Surrogate-model predictions

compound & theory & work of interfacial separation [J/m^2] \\
\hline
F-43m CuCl (110)/Fddd BaAu2P4 (001) & surrogate r²SCAN+rVV10 & 0.77 \\